Estimated by a model fitted to DFT

| formula | symmetry | system | functional | remark | result |
|---|---|---|---|---|---|
| monoclinic hafnium oxide | P21/c, monoclinic | As-K pair (As_{O}–K_{i}) | surrogate HSE | shallow levels aren't counted | transition level (2+/0) above Ev 2.22 eV |
| α-alumina | R-3c, rhombohedral | Cl-K pair (Cl_{O}–K_{i}) | ML-predicted HSE | - | pair binding energy (energy cost of separating the pair) for neutral pair from neutral constituents 1.95 eV |